Task: estimate the ML-r2SCAN on a learned potential's paths result for Si migration by the interstitial mechanism in Mn2AlSi (I4/mmm) (path: the easiest).
Answer: activation energy for migration 0.72 eV

Q: What does ML-HSE06 on a learned potential's paths give for migration of the phosphorus vacancy in P₄S (No. 15) (path: the easiest)?
A: The activation energy for migration is 0.63 eV.

Task: estimate the ML-r2SCAN on a learned potential's paths result for migration of the calcium vacancy in CaLaNPd (No. 113) (path: the easiest).
Answer: activation energy for migration 0.90 eV

Q: What does ML-HSE06 on a learned potential's paths give for Cd migration by the vacancy mechanism in SrCd2O3 (R-3m) (charge: 2, path: the easiest)?
A: The activation energy for migration is 1.02 eV.